Surrogate-model predictions

With estimated hybrid DFT (HSE06), we obtain for a defect pair of I on the O site and P on the Zr site (IO–PZr) in HfZrO4 (#7) (an ordered alloy) (remark: shallow levels aren't counted) a transition level below conduction band (+8/+6) of 5.34 eV.